Estimates, from a fitted model

For each compound: ML-estimated C12 [GPa]; ML-estimated energy of formation [eV/atom]; ML-estimated mean atomic volume [Å³ per atom]; ML-estimated thermal conductivity [W/(m K)]; ML-estimated Debye temperature θ_D [K]
GaLi9Sb4 18.7 -0.63 20.0 2.19 298
V0.94Ir0.06 142 -0.11 13.69 24.9 397
InZnTeBr3 13.1 -0.92 32.3 0.88 152
Nb3Sn0.855Cu0.045 126 -0.16 18.39 10.2 237
LiSrF3 41.9 -3.83 11.68 3.51 470
PCl6 4.15 -0.71 28.1 1.26 157
VHfMo 127 -0.13 17.23 18.4 282
Cu0.05Ni0.95F2 (P42/mnm) 105 -2.26 11.03 8.5 452
Zr0.8Gd0.2 49.9 -0.07 24.8 12.1 249
Cs6YbLu3Cl2O8 24.7 -2.77 23.2 1.23 204
Cs0.05Rb0.95Cl 6.1 -2.24 36.2 1.98 165
Zr1.84Cr1.16 69 -0.05 18.83 6.5 269
Ce5Sb3 30.9 -1.06 31.0 1.75 196
Cr5SiB2 104 -0.38 10.27 18.4 697
Ti0.9V0.1 87 -0.01 17.20 10.8 330
VCoAg2 94 0.18 14.73 21.8 270